Estimates, from a fitted model

# ML-estimated band gap E_g [eV]; ML-estimated total thermal conductivity [W/(cm K)]
LiIn0.96Fe0.04O2 is 3.47 0.055
Fe0.17ZrS0.02Se1.98 is 0.42 0.0194
Sb2Se2O is 1.30 0.0102
CuZn0.8Hg0.2GaSe3 is 1.50 0.0167
Ba6Al2SnSe11 is 2.17 0.0061
Sr2MoO5 is 3.51 0.0186
SrHo2Te4 is 1.52 0.0117
K2AgPdF6 is 1.87 0.0122
ClSPt4 is 1.08 0.103
K2Mg3O4 (space group P2/c) is 5.44 0.0425
SrCuSeO is 1.02 0.0198
TbMn2O4.98B0.02 is 1.46 0.0232
Cs2CdSe2O is 2.11 0.0052
K6Rb6Na3Sb5 is 0.94 0.0060
K3La0.98Ce0.02P2O8 is 7.58 0.0178
La3AsS4.7O0.3Br2 is 2.84 0.0083
RbPrGa4Se8 is 2.47 0.0063
Zn3As1.8O0.2 is 0.98 0.0206
AgCd2AlTe4 is 1.63 0.0107
Cs2Hg2PdCl8 is 2.53 0.00449
Ba0.05Sr0.95ZnO2 is 3.91 0.0245
AgGa0.95In0.05Se2 is 1.73 0.0085
TlAs0.96F0.04S2 is 2.11 0.0075
CuBiSe2Br is 0.83 0.0070